| Crystal | Space group | Functional | Result |
|---|---|---|---|
| TlIn₃(SeO₃)₂F₆ | P6₃mc, no. 186 | ML-r2SCAN shifted to the HSE06 gap | onset of direct absorption at 10 per μm 5.8 eV |
| Sr₂IrP | P2₁/m, no. 11 | ML-r²SCAN | vibrational free energy (50 K) 25 meV/atom |